Estimated by a model fitted to DFT

TiSi(110) deposited on CsPbF₃(100) by ML-predicted r2SCAN+rVV10 (remark: this method failed a lab check: work of separation) => work of interfacial separation 1.16 J m-2